Surrogate-model predictions

ML-predicted r²SCAN+rVV10 run on Fe3Al2Si4(001)/Er(0001) interface finished: work of separation = 3.8 J/m2
ML-predicted r²SCAN+rVV10 run on Nb3Al2C(110)/Rh2S3(001) interface (remark: this method failed a lab check: work of separation) finished: work of separation = 3.4 J/m2
ML-predicted r²SCAN+rVV10 run on MoB2(10-14)/PtSn(10-10) interface finished: work of separation = 1.8 J/m2
ML-predicted r²SCAN+rVV10 run on HoTe(100)/MnAl(001) interface finished: work of separation = 1.9 J/m2
ML-predicted r²SCAN+rVV10 run on I-4 Zr3Te(100) on Pm-3m ScF3(100) (remark: this method failed a lab check: work of separation) finished: work of separation = 1 J/m2
ML-predicted r²SCAN+rVV10 run on α-W(110)/Ag2F(01-11) interface finished: work of separation = 2.4 J/m2
ML-predicted r²SCAN+rVV10 run on SrMg2As2(0001)/Pd3P2S8(0001) interface finished: work of separation = 0.2 J/m2
ML-predicted r²SCAN+rVV10 run on ThRh3(110)/Sb2Se3(101) interface (remark: this method failed a lab check: work of separation) finished: work of separation = 2.8 J/m2
ML-predicted r²SCAN+rVV10 run on TiNiSn(110)/K2Pt(110) interface finished: work of separation = 1.7 J/m2
ML-predicted r²SCAN+rVV10 run on Sc3InN(110)/Ta3S2(010) interface finished: work of separation = 1.7 J/m2
ML-predicted r²SCAN+rVV10 run on NbC(001) covered by Ag(001) (remark: this method has passed no lab check, and failed one on pairs that react) finished: work of separation = 1.7 J/m2
ML-predicted r²SCAN+rVV10 run on Ca3Ti2O7(100)/SmSF(001) interface finished: work of separation = 1 J/m2
ML-predicted r²SCAN+rVV10 run on InS(010)/CaZn2P2(0001) interface finished: work of separation = 0.7 J/m2
ML-predicted r²SCAN+rVV10 run on ScS(100)/NbB(111) interface finished: work of separation = 2.6 J/m2
ML-predicted r²SCAN+rVV10 run on I4/mcm Cr5B3(001) on I-4 Cu2ZnSnS4(100) (remark: this method failed a lab check: work of separation) finished: work of separation = 3.2 J/m2
ML-predicted r²SCAN+rVV10 run on TiB(101)/RbI(110) interface (remark: this method failed a lab check: work of separation) finished: work of separation = 1 J/m2
ML-predicted r²SCAN+rVV10 run on Al-terminated Nb2AlC(0001) covered by Pb(001) (remark: this method has passed no lab check, and failed one on pairs that react) finished: work of separation = 1.5 J/m2
ML-predicted r²SCAN+rVV10 run on Ag2BaSnSe4(010)/InSe(0001) (P-6m2) interface finished: work of separation = 0.2 J/m2
ML-predicted r²SCAN+rVV10 run on Fm-3m DyH2(111) on I-42m Cu2CdSiTe4(103) (remark: this method failed a lab check: work of separation) finished: work of separation = 1.2 J/m2
ML-predicted r²SCAN+rVV10 run on Hf2Ge(101)/CuInO2(01-12) interface (remark: this method failed a lab check: work of separation) finished: work of separation = 2 J/m2
ML-predicted r²SCAN+rVV10 run on Sr-terminated SrVO3(001) covered by Al3Sc(111) (remark: this method has passed no lab check, and failed one on pairs that react) finished: work of separation = 0.9 J/m2
ML-predicted r²SCAN+rVV10 run on Cu2GeTe3(010)/CdSnP2(110) interface (remark: this method failed a lab check: work of separation) finished: work of separation = 1.2 J/m2
ML-predicted r²SCAN+rVV10 run on ThTe(110)/BaF2(111) interface (remark: this method failed a lab check: work of separation) finished: work of separation = 0.9 J/m2
ML-predicted r²SCAN+rVV10 run on SiC2N4(111)/CaO2H2(0001) interface finished: work of separation = 0.9 J/m2
ML-predicted r²SCAN+rVV10 run on TiSb2(101)/Ti2GaN(10-10) interface finished: work of separation = 1.6 J/m2
ML-predicted r²SCAN+rVV10 run on MoGe2(101)/NbAs(001) interface finished: work of separation = 4.3 J/m2
ML-predicted r²SCAN+rVV10 run on Fd-3m LuRh2(110) on Fm-3m NiSi2(110) finished: work of separation = 3.8 J/m2
ML-predicted r²SCAN+rVV10 run on HoMg(100)/PbClF(001) interface (remark: this method failed a lab check: work of separation) finished: work of separation = 1.7 J/m2
ML-predicted r²SCAN+rVV10 run on Im-3m Na(110) on Im-3m Nb(111) finished: work of separation = 1.3 J/m2
ML-predicted r²SCAN+rVV10 run on TbZn(110)/Fe2B(211) interface finished: work of separation = 3.2 J/m2
ML-predicted r²SCAN+rVV10 run on RbNdO2(0001)/hexagonal CdSe(10-10) interface finished: work of separation = 0.3 J/m2
ML-predicted r²SCAN+rVV10 run on Fm-3m Al(110) on I41md TaP(001) finished: work of separation = 3.6 J/m2